Estimates, from a fitted model

compound | ML-estimated fundamental gap [eV]
CdGa<sub>8</sub>Te<sub>13</sub> is 1.27
K<sub>2</sub>BaS<sub>2</sub> is 3.55
Ag<sub>0.09</sub>Pb<sub>0.91</sub>Se is 0.37
ZnIn<sub>2</sub>Se<sub>3.63</sub>Te<sub>0.37</sub> is 1.78
Co<sub>0.14</sub>Mn<sub>0.86</sub>Fe<sub>2</sub>O<sub>4</sub> is 1.57
TlTa<sub>0.85</sub>Sb<sub>0.15</sub>S<sub>3</sub> is 1.22
Si<sub>0.01</sub>TeIn<sub>0.99</sub> is 0.34
Ga0.45In1.55Se3 is 1.99
Ba<sub>1.4654</sub>Sr<sub>0.2586</sub>H<sub>2.447</sub>Cl is 3.33
AgAlGeS<sub>4</sub> is 3.08
Sm<sub>4</sub>TlGaS<sub>8</sub> is 2.50
P<sub>14.4</sub>Te<sub>3.6</sub>H<sub>18</sub>S<sub>5</sub> is 2.03
LiCaAs is 1.79
RbPrZnSe<sub>3</sub> is 2.47
Cs<sub>2</sub>RbVCl<sub>6</sub> is 2.54
Ba<sub>2</sub>LaTaO<sub>6</sub> is 4.48
Zn<sub>0.85</sub>Ni<sub>0.15</sub>O (#186) is 3.36
ErGe4In2Ir4 is 0.32
KMgSn is 0.42
Na2TmGa7HgTe14 is 1.18
Na0.8Cs1.2O2 is 3.06
Lu<sub>0.8</sub>Gd<sub>1.2</sub>O<sub>3</sub> is 5.49
Hf<sub>2</sub>Cd<sub>9</sub>B<sub>6</sub>O<sub>22</sub> is 3.65
AsGa<sub>0.59</sub>In<sub>0.41</sub> is 0.84